Machine-learning estimates, not calculations

| formula | space group | case | method | result |
|---|---|---|---|---|
| Si2N2O | Cmc2_1, No. 36 | Si_i-Ni_i complex | ML-estimated hybrid DFT (HSE06) | binding energy ((Ni_i–Si_i)[3+] formed from Ni_i[1+] + Si_i[2+], positive means attraction) -1.49 eV |
| hexagonal La2O3 | - | Sn_La-Hf_La complex | ML-predicted hybrid DFT (HSE06) | binding energy ((Hf_La–Sn_La)[0] formed from Hf_La[1+] + Sn_La[1-], positive means attraction) 0.34 eV |
| tetragonal rutile SnO2 | - | V_Sn-Se_O complex | surrogate hybrid DFT (HSE06) | binding energy ((Se_O–V_Sn)[1-] formed from Se_O[0] + V_Sn[1-], positive means attraction) 3.82 eV |
| diamond cubic Si | Fd-3m, No. 227 | vanadium interstitial paired with In on a lattice site | ML-estimated hybrid DFT (HSE06) | binding energy ((In_Si–vanadium_i)[1+] formed from In_Si[1-] + vanadium_i[2+], positive means attraction) 1.12 eV |
| alpha-quartz SiO2 | P3221 | Sb on Si's site next to interstitial F | surrogate hybrid DFT (HSE06) | binding energy (EF at midgap, positive means attraction) 2.09 eV |
| tetragonal TiSrO3 | - | S_O-Re_Sr complex | surrogate hybrid DFT (HSE06) | binding energy ((Re_Sr–S_O)[2+] formed from Re_Sr[2+] + S_O[0], positive means attraction) 0.4 eV |
| ZrHfO4 | Pc, No. 7 | Na_Zr-Be_Hf complex, atomically ordered alloy | estimated hybrid DFT (HSE06) | binding energy ((Be_Hf–Na_Zr)[2-] formed from Be_Hf[1-] + Na_Zr[1-], positive means attraction) 1.34 eV |
| cubic InP | F-43m, No. 216 | Ta_In-C_P complex | estimated hybrid DFT (HSE06) | binding energy (EF at midgap, positive means attraction) 0.78 eV |
| β-Ga2O3 | C2/m, No. 12 | O_i-N_i complex | surrogate hybrid DFT (HSE06) | binding energy ((N_i–O_i)[2+] formed from N_i[1+] + O_i[1+], positive means attraction) 0.51 eV |
| ferroelectric orthorhombic HfO2 | - | W_Hf-C_Hf complex | ML-estimated hybrid DFT (HSE06) | binding energy ((C_Hf–W_Hf)[6-] formed from C_Hf[4-] + W_Hf[2-], positive means attraction) 0.32 eV |
| rhombohedral perovskite AlLaO3 | - | Be_i-O_La complex | ML-estimated hybrid DFT (HSE06) | binding energy (neutral pair from neutral constituents, positive means attraction) 6.11 eV |
| wurtzite GaN | P6_3mc, No. 186 | Hf_Ga-Ca_Ga complex | ML-predicted hybrid DFT (HSE06) | binding energy ((Ca_Ga–Hf_Ga)[0] formed from Ca_Ga[1-] + Hf_Ga[1+], positive means attraction) 0.57 eV |
| monoclinic ZrO2 | P2_1/c, No. 14 | Re_Zr-Cl_O complex | surrogate hybrid DFT (HSE06) | binding energy (EF at the CBM, positive means attraction) 1.18 eV |
| zincite (ZnO) | - | C_i-Ag_Zn complex | ML-predicted hybrid DFT (HSE06) | binding energy ((Ag_Zn–C_i)[1-] formed from Ag_Zn[1-] + C_i[0], positive means attraction) 0.59 eV |
| ZnGaInO4 | P2/m, No. 10 | Mg_Ga-Fe_Zn complex, atomically ordered alloy | surrogate hybrid DFT (HSE06) | binding energy (EF at the VBM, positive means attraction) 0.38 eV |
| wurtzite AlN | P63mc | Fe on Al's site next to interstitial N | surrogate hybrid DFT (HSE06) | binding energy ((Fe_Al–N_i)[0] formed from Fe_Al[0] + N_i[0], positive means attraction) 1.14 eV |